A machine-learned model estimated all of the following values to approximate the stated functional; they are not calculations or measurements. Some random noise has been added.

The ML-HSE06 functional places the binding energy for the nearest-neighbour configuration of the S_O substitutional defect and H at an interstitial site in ZrO2 (remark: all defects neutral) at 0.13 eV.
Property: best-site segregation energy (interface minus semiconductor interior); system: In on Ge(110) with one Al atom in place of a host Ge atom at the interface (remark: an idealized interface); ML-r2SCAN value: -0.2 eV.
The relaxed work of separation (cost per unit area of detaching the film, with the impurity on the more favourable face) that ML-r2SCAN assigns to an overlayer of Sn(100) on ZrO2(110) (polar orthorhombic hafnia structure) with P at 0.92 monolayer coverage at the buried interface (remark: not checked against measurements) is 0.36 J/m².
Result for an interstitial C atom at the Si(111) face beneath a layer of ScRu (remark: an idealized interface), ML-r2SCAN level, dopant segregation energy (best interface site relative to the semiconductor interior, negative if the interface is preferred): -2.8 eV.
The segregation energy that ML-r2SCAN assigns to Se at a site normally held by Ge in the interfacial region of MoNi4/Ge(001) (remark: an idealized interface) is -1.8 eV.
In ML-r2SCAN, the relaxed separation work (lower of the values for leaving the impurity on the film or on the substrate) associated with the Pt(001)/TeO2(101) (paratellurite structure) junction incorporating C impurities at 5.4e14 cm⁻² (remark: not checked against measurements) is 0.8 J/m2.
The ML-r2SCAN prediction for the dopant segregation energy (positive if the dopant prefers the semiconductor interior to every interface site) of Er on SiGe(001) with a single C interstitial at the interface (remark: an idealized interface) is about -3.9 eV.
The ML-HSE06 prediction for the pair stabilization energy (energy saved by combining two neutral defects into a neutral complex) of the first-neighbour pair formed by N occupying one O site and an extra Hf atom between lattice sites in litharge-type SnO is 1.4 eV.
The ML-r2SCAN number for the relaxed work of separation of the Tl(0001)/Fe2P-type Pd2Si(0001) stack with a sheet density of 4.8e14 S atoms per cm² between the layers (remark: not checked against measurements) is 0.8 J/m².
Using ML-HSE06, we find that the pairing energy (isolated neutral defects minus neutral pair, positive if bound) for Br substituting for Se in the first coordination shell of one Br atom in place of a host Se atom in ZnSe (F-43m) is 0.5 eV.
The interfacial dopant segregation energy that ML-r2SCAN assigns to substitutional Se on the Si site at the junction of Yb3Si5 (AlB2 type with ordered vacancies) and SiGe(001) (remark: an idealized interface) is -2.8 eV.
When the first-neighbour pair formed by Ga on the Sn sublattice and interstitial Mn in SnO is treated with ML-HSE06, the neutral binding energy (referenced to the two isolated neutral defects, positive if pairing is favoured) is 1.24 eV.
System: germanium containing a single Li interstitial attached to a single Zn2V defect; functional: ML-HSE06; attachment energy (one extra neutral interstitial joining a neutral cluster, positive if bound): 1.8 eV.
Note on the Zn interstitial adjacent to substitutional Li on the Si site in SiGe, ordered as zinc blende (the real alloy is random): binding energy (drop in energy from two distant neutral defects to one neutral pair) with ML-HSE06 is 3.9 eV.
For the binding energy for SiGe containing a single Nb interstitial and O occupying one Si site as nearest neighbours (remark: all defects neutral), the ML-HSE06 value is about 2.52 eV.
Our ML-r2SCAN estimate of the work of separation for the Mg(0001)/Ti-ended 211 MAX-type Ti2AlN(0001) interface with a sheet density of 8.1e14 B atoms per cm² (remark: not checked against measurements) is 2.7 J/m2.
Property: work of separation (relaxed, with the impurity staying on whichever surface gives the lower energy); system: a layer of Ni(001) on a substrate of Nb2O5(110) (B-type pentoxide structure) with N impurities at 1.1e15 cm⁻² sandwiched between them (remark: not checked against measurements); ML-r2SCAN value: 0.0 J/m2.
